Estimated by a model fitted to DFT

| Crystal | Method | Remark | Work of separation [J/m²] |
|---|---|---|---|
| film of BaPdS2 (110) [Cmcm] on BiCuS2 (001) [Pnma] | ML-estimated r2SCAN+rVV10 | - | 0.5 |
| film of Ir3Ge7 (100) [Im-3m] on MgRh2O4 (100) [Fd-3m] | ML-estimated r2SCAN+rVV10 | this method failed a lab check: work of separation | 3.3 |
| lithium niobate-structured lithium tantalate (10−10) covered by lanthanum (111) | ML-estimated r2SCAN+rVV10 | this method failed a lab check: a work of adhesion's change between two substrates | 1.7 |
| film of rhodium (111) [Fm-3m] on LiTl (100) [Pm-3m] | ML-estimated r2SCAN+rVV10 | - | 2.8 |
| film of gadolinium scandate (100) [Pnma] on lanthanum rhodate (001) [Pnma] | ML-estimated r2SCAN+rVV10 | - | 3 |
| film of YRh2 (110) [Fd-3m] on rhodium(III) oxide (001) [Pbcn] | ML-estimated r2SCAN+rVV10 | this method failed a lab check: work of separation | 4.6 |
| film of dimolybdenum carbide (010) [Pbcn] on zirconium trisulfide (001) [P21/m] | ML-estimated r2SCAN+rVV10 | this method failed a lab check: work of separation | 2 |
| film of thorium mononitride (111) [Fm-3m] on ThGe (100) [Fm-3m] | ML-estimated r2SCAN+rVV10 | - | 2.3 |